# Output of a DFT surrogate for real and hypothetical materials

With ML-r²SCAN, we obtain for LaZnAlS3 [Pnma, orthorhombic] an energy separation ΔE to the next valence band of 0.064 eV.
Calculations on RbBeH3 [C2/m, monoclinic] with ML-r²SCAN yield an energy separation ΔE to the next valence band of 0.202 eV.
Calculations on cubic antiperovskite Ca3SiO with ML-r²SCAN yield an energy separation ΔE to the next valence band of 0.000 eV.
Calculations on Fr2KCl7 [I4/mmm, tetragonal] with ML-r2SCAN+rVV10 yield an energy separation ΔE to the next valence band of 0.003 eV.
Calculations on SrLaGa3O7 [C2, monoclinic] with ML-r²SCAN yield an energy separation ΔE to the next valence band of 0.038 eV.
Calculations on Y(NH3)5(BH4)3 [R3] with ML-r2SCAN+rVV10 yield an energy separation ΔE to the next valence band of 0.004 eV.
With ML-r²SCAN, we obtain for NH4Zn4(NH3)(PO4)3 [P-1] an energy separation ΔE to the next valence band of 0.012 eV.
With ML-r2SCAN+rVV10, we obtain for Sc2AgGeBSe7 [P-1, triclinic] an energy separation ΔE to the next valence band of 0.119 eV.
Calculations on C4H14N2O11Se2Eu [C2/c, monoclinic] with ML-r2SCAN+rVV10 yield an energy separation ΔE to the next valence band of 0.002 eV.
Calculations on Zn2(PO4)F [C2/c, monoclinic] with ML-r²SCAN yield an energy separation ΔE to the next valence band of 0.046 eV.
With ML-r2SCAN+rVV10, we obtain for Bi2Te3 [P-3m1] an energy separation ΔE to the next valence band of 0.408 eV.
With ML-r2SCAN+rVV10, we obtain for Sr3Bi2Te2S4 [R-3m, rhombohedral] an energy separation ΔE to the next valence band of 0.425 eV.